Estimates for ideal, clean interfaces

| Compound | Method | Remark | Work per unit area to separate the interface into two free surfaces [J m-2] |
|---|---|---|---|
| Ti2AlC(0001) (P63/mmc) deposited on Cu3PSe4(110) (Pmn21) | ML-estimated r2SCAN+rVV10 | this method failed a lab check: work of separation | 3.39 |
| CoSi(100) (P213) deposited on TaC(100) (Fm-3m) | ML-estimated r2SCAN+rVV10 | - | 2.95 |
| I4/mmm HfH2(112) on I41md NbP(103) | ML-estimated r2SCAN+rVV10 | - | 2.61 |
| P-4m2 Si3Ge(112) [diamond structure (110)] on R3c BiAlO3(11-20) | ML-estimated r2SCAN+rVV10 | - | 2.59 |